At the ML-r²SCAN+rVV10 with HSE06 band edges level, rhombohedral alumina(0001) covered by ErMg(100), lattice match 3 (remark: this method failed a lab check; 4f levels left out) shows an n-type barrier height of 2.78 eV.

At the ML-r²SCAN level, a neutral Li vacancy defect in Li<sub>2</sub>Ti<sub>5</sub>N<sub>6</sub> in R-3m (Li-rich chemical potentials) shows a defect formation energy of 1.02 eV.